1. Cr3Si on CdZnTe2(001): ML-r²SCAN interface energy 2.1 J/m²
2. Cs2O13Ti6 in C2/m, no. 12, F atom occupying an O lattice site: ML-HSE (remark: further charges may be stable) transition level above valence band (+1/0) 3.8 eV